{"formula": "Y6InSn2", "sg": "P-62m", "xc": "ML-r2SCAN", "predicted band gap [eV]": 0.00}
{"formula": "Ga4Fe2Te2As2W", "sg": "C2", "xc": "ML-r2SCAN", "electronic part of the relative permittivity at the r²SCAN level": 18.6}
{"formula": "amorphous Ag88Ti12 oxide", "xc": "ML-r2SCAN", "remark": "a learned potential made the glass", "static dielectric constant ε0": 18.2}
{"formula": "amorphous Hf51Al27Zr17Si5 oxynitride with 60% N", "xc": "ML-r²SCAN with HSE06's shift", "remark": "a learned potential made the glass; this method failed a lab check", "predicted Eg (Tauc) [eV]": 3.25}
{"formula": "O5 Si1 Sr3", "sg": "No. 118", "case": "300 K", "xc": "ML-r2SCAN", "lattice thermal conductivity κ_pure of isotopically pure material [W m-1 K-1]": 1.49}
{"formula": "Na7 O6 Sb1", "sg": "No. 146", "xc": "ML-r²SCANh", "high-frequency dielectric constant": 2.75}
{"formula": "monolayer SnO on 1T-TaS2", "xc": "ML-r²SCAN+rVV10", "rigid work of separation [J/m²]": 0.24}
{"formula": "aluminum containing dissolved indium at 400 kelvin", "xc": "ML-r2SCAN", "free energy change per solute atom on segregation from the bulk to grain boundaries [eV]": -0.52}
{"formula": "NaSmTe2", "sg": "Fd-3m", "xc": "ML-r²SCAN and r²SCAN+rVV10", "static k value": 14.9}
{"formula": "S5 Sc6 Te1", "sg": "No. 164", "xc": "ML-r2SCAN", "shear modulus of elasticity [GPa]": 54}
{"formula": "YRu2Ga2B", "sg": "P4/mmm", "case": "(100) surface", "xc": "ML-RPBE", "hydrogen adsorption energy calculated with the RPBE functional [eV]": -0.67}
{"formula": "non-crystalline (Al2O3)0.342(GeO2)0.47(SiO2)0.188", "xc": "ML-r²SCAN with HSE06's shift", "remark": "a learned potential made the glass; this method failed a lab check", "predicted Eg (Tauc) [eV]": 4.80}